According to ML-DFT-HSE06, orthorhombic TaSnGdO₆ in Pna2₁ has an electronic dielectric constant of 4.16.